Crystal; Space group; Case; Theory; Remark; Result
Hf₃La₄O₁₂; P1̄, #2; -; ML-r2SCAN meta-GGA; -; bulk modulus 153 GPa
Cd₅TeO₄; I4̄, #82; (312) face; ML-r2SCAN+rVV10; -; surface energy 0.71 J/m2
CuNi₃; C2/m, #12; -; ML-r2SCAN meta-GGA; -; formation energy 0.04 eV/atom
AlCrO4; C2/m; interstitial Ge, in the growth that favours it most; ML-r2SCAN with HSE06 band edges; further charges may be stable; formation energy with Fermi level in mid gap 2.19 eV
amorphous Sb65Ta24Y11 oxide; -; -; ML-HSE06 hybrid DFT; a learned potential made the glass; predicted gap with tail states 3.89 eV
NiCu₂In₂Zn₄La₅; P1̄, #2; -; ML-r2SCAN meta-GGA; -; predicted band gap 0.00 eV
strontium orthotitanate (001) (K2NiF4 type) covered by tungsten(110); -; -; ML-r2SCAN+rVV10 with HSE06 band edges; -; electron barrier -0.19 eV
Fm-3m Ar(110) on Pm-3m LaAlO3(110); -; -; ML-r2SCAN+rVV10; this method failed a lab check; work of separation 0.21 J/m²
AuMgBS₃; R3m, #160; -; ML-HSEsol; -; predicted band gap 2.48 eV
B₂As₄O₉; P1̄, #2; -; ML-r2SCAN meta-GGA; -; hole mass 4.0 m_e
SnIr₅P; Immm, #71; -; ML-r2SCAN meta-GGA; -; phonon-limited resistivity at 300 K 29.7 μΩ cm
Co3Ge6P12Ru; P63/m; -; ML-DFT-LDA; -; bulk modulus 128 GPa